Surrogate-model predictions

Formula  Theory  Remark  Result
P6/mmm SrAg5(0001) on Fm-3m CaF2(111)  ML-predicted r²SCAN+rVV10  this method failed a lab check: work of separation  work of interfacial separation 0.6 J/m^2
tetragonal Ni3P (110)/SnSe (010) (Cmcm) junction  ML-predicted r²SCAN+rVV10  this method failed a lab check: work of separation  work of interfacial separation 1.3 J/m^2
hexagonal Zn (10-10)/B2 PrHg (100) junction  ML-predicted r²SCAN+rVV10  -  work of interfacial separation 2.1 J/m^2
Pm-3m TiIr3(110) on P63/mmc CuScO2(11-20)  ML-predicted r²SCAN+rVV10  this method failed a lab check: work of separation  work of interfacial separation 2.2 J/m^2
α-Ta (100)/tetragonal Sn (110) junction  ML-predicted r²SCAN+rVV10  -  work of interfacial separation 3.2 J/m^2
Fm-3m PrH2(110) on Cmc21 Ge2ON2(110)  ML-predicted r²SCAN+rVV10  this method failed a lab check: work of separation  work of interfacial separation 2.4 J/m^2
Im-3m Nb(110) on Fm-3m PbTe(110)  ML-predicted r²SCAN+rVV10  this method failed a lab check: work of separation  work of interfacial separation 1.9 J/m^2
Hf (0001) on an O-ended delafossite-type PtCoO2 (01−11) substrate  ML-predicted r²SCAN+rVV10  this method has passed no lab check, and failed one on pairs that react  work of separation (WoS) 5.4 J/m^2
orthorhombic PtGe (001)/tetragonal Zr3Te (100) junction  ML-predicted r²SCAN+rVV10  -  work of interfacial separation 3 J/m^2
body-centered cubic Na (110)/NaCl-type NdTe (100) junction  ML-predicted r²SCAN+rVV10  -  work of interfacial separation 0.5 J/m^2
tetragonal Ba3TiS5 (001)/monoclinic Ga2O3 (100) junction  ML-predicted r²SCAN+rVV10  -  work of interfacial separation 0.8 J/m^2
hexagonal TiSe (10-10)/anti-Ruddlesden-Popper Na4OI2 (001) junction  ML-predicted r²SCAN+rVV10  this method failed a lab check: work of separation  work of interfacial separation 0.2 J/m^2
hexagonal Hf (0001)/cubic Ti2C (111) junction  ML-predicted r²SCAN+rVV10  -  work of interfacial separation 5.2 J/m^2
Fm-3m Al(100) on Fd-3m NdPt2(110)  ML-predicted r²SCAN+rVV10  -  work of interfacial separation 3.4 J/m^2
cubic YSe (100)/tetragonal ScPO4 (110) junction  ML-predicted r²SCAN+rVV10  this method failed a lab check: work of separation  work of interfacial separation 0.7 J/m^2
rhombohedral AlF3 (10-14)/orthorhombic P2O5 (100) junction  ML-predicted r²SCAN+rVV10  -  work of interfacial separation 0.9 J/m^2
α-Ta (111)/α-Ti3AlC2 (0001) junction  ML-predicted r²SCAN+rVV10  -  work of interfacial separation 3.9 J/m^2
hexagonal MoC (10-11)/cubic HgF2 (110) junction  ML-predicted r²SCAN+rVV10  this method failed a lab check: work of separation  work of interfacial separation 2.9 J/m^2
Pbcm TlF(100) on Pnma GdScO3(100)  ML-predicted r²SCAN+rVV10  -  work of interfacial separation 0.6 J/m^2
hexagonal TaS2 (0001)/α-Th (100) junction  ML-predicted r²SCAN+rVV10  -  work of interfacial separation 2.5 J/m^2
cubic GaP (100)/rhombohedral BiFeO3 (11-20) junction  ML-predicted r²SCAN+rVV10  -  work of interfacial separation 1.6 J/m^2
cubic InAs (111)A/hexagonal LaSeF (0001) junction  ML-predicted r²SCAN+rVV10  -  work of interfacial separation 0.9 J/m^2
fcc Cu (110)/zircon GdVO4 (110) junction  ML-predicted r²SCAN+rVV10  this method failed a lab check: work of separation  work of interfacial separation 1 J/m^2
C49 ZrSi2 (010)/defect chalcopyrite ZnAl2Se4 (100) junction  ML-predicted r²SCAN+rVV10  this method failed a lab check: work of separation  work of interfacial separation 1.1 J/m^2
P42/mnm IrO2(101) on I-42d AgGaSe2(101)  ML-predicted r²SCAN+rVV10  this method failed a lab check: work of separation  work of interfacial separation 1.4 J/m^2
Fm-3m PbTe(110) on I-43d Th3Sb4(110)  ML-predicted r²SCAN+rVV10  -  work of interfacial separation 0.9 J/m^2
cubic CsHgF3 (100)/orthorhombic YF3 (010) junction  ML-predicted r²SCAN+rVV10  -  work of interfacial separation 0.5 J/m^2
P63/mmc NiSb(10-10) on P4/mbm V3B2(110)  ML-predicted r²SCAN+rVV10  -  work of interfacial separation 3 J/m^2
tetragonal Hf3Ge2 (110)/trigonal SiO2 (10-10) junction  ML-predicted r²SCAN+rVV10  this method failed a lab check: work of separation  work of interfacial separation 3.2 J/m^2
cubic HfRu (110)/tetragonal Ga2AsP (112) [zincblende (110)] junction  ML-predicted r²SCAN+rVV10  this method failed a lab check: work of separation  work of interfacial separation 2.7 J/m^2
trigonal MgCl2 (0001)/orthorhombic V2MoO8 (010) junction  ML-predicted r²SCAN+rVV10  -  work of interfacial separation 0.2 J/m^2
face-centered cubic Ag (111)/Cu3Au-type HfIr3 (111) junction  ML-predicted r²SCAN+rVV10  -  work of interfacial separation 3.3 J/m^2